Rough figures, taken from calculations and perturbed at random

| formula | symmetry | system | method | result |
|---|---|---|---|---|
| diamond cubic Si | Fd-3m | Bi_Si-S_Si pair | approximate HSE06 | thermodynamic charge transition level (+1/0) from the valence band 1.2 eV |
| cubic Y2O3 | - | Hf_Y-Zr_Y complex | approximate HSE06 | complex binding energy, Hf_Y(+1) + Zr_Y(0) → Hf_Y–Zr_Y(+1) 0.14 eV |